Every entry in this file is a machine-learned estimate of what the listed functional would return, not a calculated or measured result. Some random noise has been added.

Within ML-predicted HSE06, the association energy (isolated defects minus complex) for neutral pair from neutral constituents for vanadium on In's site next to interstitial W in bixbyite In2O3 (Ia-3) comes to 2.2 eV.
Question: For a defect pair of Na replacing W and Cd replacing W in tungstenite (WS₂) (P6₃/mmc), what is the pair binding energy (neutral defects, positive if bound) in ML-predicted HSE06? Answer: 0.7 eV.
The ML-predicted HSE06 data give the binding energy Eb (> 0 is attractive) for neutral pair from neutral constituents for Si on B's site next to interstitial Ni in BN (F-43m) as 1.5 eV.
ML-predicted HSE06 puts the binding energy (positive if they attract) (between neutral defects) for a complex of a Bi-on-Ga substitution and Au at an interstitial site in zinc blende gallium monophosphide at 1.54 eV.
For Hf on B's site next to Si on N's site in h-BN (P63/mmc), we find the ML-predicted HSE06 binding energy (positive if they attract) (between neutral defects) to be about 4.1 eV.
In this work, the pair binding energy (positive if bound) for neutral defects for a complex of a selenium dopant on an oxygen site and an oxygen vacancy in quartz (silica) (P3₂21) at the ML-predicted HSE06 level is 0.4 eV.
Estimated complex binding energy (neutral defects, positive means attraction) for Nb_i–N_P in gallium phosphide (ML-predicted HSE06): about 1.1 eV.
At the ML-predicted HSE06 level, the neutral complex binding energy for the nearest-neighbour configuration of Pd at a site normally held by Mo and a single F adatom in 1L-MoSe2 is 1.8 eV.
The ML-predicted HSE06 value of the binding energy (positive if they attract) (between neutral defects) for Re on Sn's site next to interstitial C in rutile SnO2 (P42/mnm) is 1.2 eV.
ML-predicted HSE06 | a Sc–C defect pair (Sc$_\text{i}$–C$_\text{Sn}$) in α-tin(II) oxide | pair binding energy for neutral pair from neutral constituents (positive if bound) | 1.8 eV
At the ML-predicted HSE06 level, the E_bind (positive if bound) for neutral pair from neutral constituents for a nearest-neighbor Sc_i–v_N pair in β-silicon nitride (P63/m, No. 176) is 2.4 eV.
